README: all listed values are machine-learned estimates of what the stated method would give and should not be cited as calculations or measurements. Some random noise has been added.

Question: For an Au–Br defect pair (Au_i–Br_O) in rhombohedral LaAlO3, what is the binding energy (positive if they attract) (between neutral defects) in surrogate hybrid DFT (HSE06)? Answer: 2.36 eV.
Q: What is the surrogate DFT (r2SCAN) impurity-modified work of separation for an overlayer of Tl(0001) on W2C(101) (ζ-Fe2N structure) with chlorine at a coverage of 1.31 ML at the buried interface (remark: not checked against measurements)? A: 1.5 J/m^2.
This section concerns an interstitial Co atom adjacent to an interstitial Nb atom in cubic boron monoarsenide (F-43m, no. 216), whose binding energy Eb for neutral defects (energy cost of separating the pair) in surrogate hybrid DFT (HSE06) is 1.5 eV.
With the surrogate DFT (r2SCAN) functional, the segregation energy (minimum dopant energy over interface sites minus its energy within the semiconductor) for an extra lithium atom between lattice sites at the buried interface of Rh-covered Ge(100) (remark: an idealized interface) works out to -1.4 eV.
For the binding energy of the complex (positive = bound) for neutral defects for a pair made of Sc on a lattice site and Y on a lattice site in Si, the surrogate hybrid DFT (HSE06) value is about 2.6 eV.
In the surrogate DFT (r2SCAN) description of the ZrH/Si(110) heterointerface hosting interstitial boron (remark: an idealized interface), the segregation energy (best interface site versus semiconductor bulk, negative values favour pile-up) is -3.9 eV.
When a vacancy of O next to H on O's site in rutile SnO2 (P42/mnm) is treated with surrogate hybrid DFT (HSE06), the E_bind (positive if bound) for neutral pair from neutral constituents is 0.60 eV.
Surrogate r²SCAN+rVV10 | Rh(001) on Ga2O3(100) (β-gallia structure) with titanium at a dose of 5.7e14 cm^-2 where the two meet (remark: this method failed a lab check: a work of adhesion's change between two substrates) | work of separation (relaxed separated slabs minus the joined interface, per unit area, with the impurity on its preferred side) | about 2.43 J/m^2
Surrogate DFT (r2SCAN) interfacial dopant segregation energy for substitutional bismuth where TaRh3 meets Si(110) (remark: an idealized interface): -0.9 eV.
Note that the surrogate DFT (r2SCAN) segregation energy (final minus initial energy as the dopant leaves the semiconductor interior for the best interface site) for one tellurium atom in place of a host Ge atom at the Ge(110) face beneath a layer of WSi2 (remark: an idealized interface) is about -1.9 eV.
Property: work of separation (relaxed separated slabs minus the joined interface, per unit area, with the impurity on its preferred side); system: an interface holding 0.58 ML of hydrogen between TiN(001) and TaN-terminated Ta2N(11-21) (ε-Fe2N structure) (remark: not checked against measurements); surrogate DFT (r2SCAN) value: 0.9 J/m^2.
The segregation energy (energy change on moving the dopant from inside the semiconductor to its most stable interface site) for a single carbon interstitial at the interface that Si(110) forms with YZn (relaxed from COD 1541248) (remark: an idealized interface), according to surrogate DFT (r2SCAN), is -2.4 eV.
For the segregation energy (energy change on moving the dopant from inside the semiconductor to its most stable interface site) of an extra hydrogen atom between lattice sites at the interface of AuCu3 on Si(100) (remark: an idealized interface), surrogate DFT (r2SCAN) yields -0.74 eV.
As for Ti3Rh5 on Si(111) with nitrogen at an interstitial site at the interface (remark: an idealized interface), the interfacial segregation energy with surrogate DFT (r2SCAN) comes out at -1.5 eV.
Within the surrogate r²SCAN+rVV10 approximation, the interfacial work of separation (both surfaces relaxed, impurity retained by the one that binds it more strongly) for the interface between Ru(0001) and In2O3(0001) (corundum structure) containing 12.7 atoms of manganese per square nanometre (remark: this method failed a lab check: a work of adhesion's change between two substrates) takes the value 4.2 J/m^2.
Evaluating the pair binding energy (positive if bound) for neutral pair from neutral constituents for Bi on As's site next to interstitial C in CuAu-I ordered InGaAs2 (P-4m2, an ordered alloy) with surrogate hybrid DFT (HSE06) gives about 0.38 eV.
